Machine-learning estimates, not calculations

crystal  functional  work of separation W_sep [J/m²]
film of LaTe(100) on Pt(111)  ML-predicted r²SCAN+rVV10  3.05
film of TaN(11-20) (P-6m2) on Ti(10-11)  ML-predicted r²SCAN+rVV10  4.88